ML estimates for materials that may not exist (not calculations):

- Sr$_{2}$PdH$_{4}$ (strontium palladium hydride) (Pnma, no. 62): ML-r2SCAN cohesive energy per atom with spin-orbit coupling (SOC) 3.11 eV atom⁻¹
- Y$_{5}$Mg$_{9}$In$_{6}$Ni$_{6}$O$_{4}$ (C2/m, no. 12): ML-r2SCAN cohesive energy per atom with spin-orbit coupling (SOC) 3.94 eV atom⁻¹
- intermetallic CaCuAu (P-6m2, no. 187): ML-r2SCAN cohesive energy per atom with spin-orbit coupling (SOC) 3.67 eV atom⁻¹
- Hf$_{3}$MoSe$_{2}$O$_{12}$ (P-1, no. 2): ML-r2SCAN cohesive energy per atom with spin-orbit coupling (SOC) 5.96 eV atom⁻¹
- LiSc$_{2}$TaO$_{6}$ (lithium scandium tantalum oxide) (R3, no. 146): ML-r2SCAN cohesive energy per atom with spin-orbit coupling (SOC) 6.81 eV atom⁻¹
- Ba$_{2}$La$_{2}$MgMnAg$_{2}$Au$_{2}$ (P3m1, no. 156): ML-r2SCAN cohesive energy per atom with spin-orbit coupling (SOC) 3.42 eV atom⁻¹
- SbTe$_{2}$Se$_{6}$ (C2/m, no. 12): ML-r²SCAN+rVV10 cohesive energy per atom with spin-orbit coupling (SOC) 2.58 eV atom⁻¹
- Hf$_{12}$Zr$_{2}$N$_{3}$ (hafnium zirconium nitride) (Cm, no. 8): ML-r2SCAN cohesive energy per atom with spin-orbit coupling (SOC) 6.50 eV atom⁻¹
- intermetallic HfTi$_{3}$Nb$_{4}$ (Cm, no. 8): ML-r2SCAN cohesive energy per atom with spin-orbit coupling (SOC) 5.63 eV atom⁻¹
- Ba$_{2}$Pt$_{3}$O$_{8}$ (barium platinum oxide) (C2/m, no. 12): ML-r2SCAN cohesive energy per atom with spin-orbit coupling (SOC) 4.75 eV atom⁻¹
- SrCuSiAgSb (P-62m): ML-r2SCAN cohesive energy per atom with spin-orbit coupling (SOC) 3.47 eV atom⁻¹
- Sr5Re3O15Br (P63cm): ML-r2SCAN cohesive energy per atom with spin-orbit coupling (SOC) 5.75 eV atom⁻¹